crystal, method, remark, metal–substrate work of adhesion Wa (not exceeding 2σ_metal) [J m⁻²]
Pb(111) deposited on WC-terminated W2C(110), ML-r2SCAN+rVV10, this method failed a lab check, 0.93
Sn(100) deposited on OsB2(110), ML-r2SCAN+rVV10, this method failed a lab check, 1.17
Pt(111) deposited on diamond-structured C(110), ML-r2SCAN+rVV10, this method failed a lab check, 4.20
Ni(111) deposited on Pt2Si(101), ML-r2SCAN+rVV10, this method failed a lab check, 3.17
Mo(110) deposited on Al-terminated Nb2AlC(0001), ML-r2SCAN+rVV10, this method failed a lab check, 4.41
TiAl(101) deposited on Sc2O3(110), ML-r2SCAN+rVV10, this method failed a lab check, 1.50
Rh(001) deposited on TaC(001), ML-r2SCAN+rVV10, this method failed a lab check, 4.13
K(110) deposited on C49-structured TiSi2(010), ML-r2SCAN+rVV10, this method failed a lab check, 0.256
Ag(111) deposited on ReO3(110), ML-r2SCAN+rVV10, this method failed a lab check, 0.70
Tl(0001) deposited on corundum-structured In2O3(11−20), ML-r2SCAN+rVV10, this method failed a lab check, 0.87
Cr(110) on Si-ended Mo3Si(110) (A15 structure), ML-r2SCAN+rVV10, this method failed a lab check, 4.13
Sr(001) deposited on TiAl-terminated Ti3AlN(001), ML-r2SCAN+rVV10, this method failed a lab check, 0.83
Co(0001) deposited on Mo-terminated SrMoO3(001), ML-r2SCAN+rVV10, this method failed a lab check, 2.35
CuPd(110) deposited on MgTiO3(10−14), ML-r2SCAN+rVV10, this method failed a lab check, 1.04
Ir(111) deposited on YAlO3(100), ML-r2SCAN+rVV10, this method failed a lab check, 1.46
K(110) deposited on Pd-terminated PdCoO2(0001), ML-r2SCAN+rVV10, this method failed a lab check, 0.295
Ba(110) deposited on AlN(10−10), ML-r2SCAN+rVV10, this method failed a lab check, 0.78
Pd(001) deposited on Mo2N(101), ML-r2SCAN+rVV10, this method failed a lab check, 3.64
Cr(110) deposited on W5Si3(101), ML-r2SCAN+rVV10, this method failed a lab check, 4.47
Sn(100) on BeAl2O4(101) (olivine structure), ML-r2SCAN+rVV10, this method failed a lab check, 0.65
La(111) on Al2O3(0001) (corundum structure), ML-r2SCAN+rVV10, this method failed a lab check, 1.50
Sn(100) deposited on Y2SiO5(−111), ML-r2SCAN+rVV10, this method failed a lab check, 0.64
Cd(0001) deposited on BaWO4(001), ML-r2SCAN+rVV10, this method failed a lab check, 0.370
Pb(111) on Li3PO4(110) (lithiophosphate structure), ML-r2SCAN+rVV10, this method failed a lab check, 0.288
CuPd(110) on CaMoO4(001) (scheelite structure), ML-r2SCAN+rVV10, this method failed a lab check, 0.74
Sc(0001) deposited on Ta-terminated Ta2B(001), ML-r2SCAN+rVV10, this method failed a lab check, 3.05
AgMg(110) deposited on CaMoO4(112), ML-r2SCAN+rVV10, this method failed a lab check, 0.89
Ba(110) deposited on TiO2-terminated BaTiO3(001), ML-r2SCAN+rVV10, this method failed a lab check, 0.90
Ag(111) on Y-ended YB2(11−21) (aluminium diboride structure), ML-r2SCAN+rVV10, this method failed a lab check, 1.84
Pb(001) deposited on Ta2B(101), ML-r2SCAN+rVV10, this method failed a lab check, 0.93
Pd(111) on TiAl-ended Ti3AlC(001) (antiperovskite structure), ML-r2SCAN+rVV10, this method failed a lab check, 3.75
K(110) deposited on LaAlO3(10−14), ML-r2SCAN+rVV10, this method failed a lab check, 0.258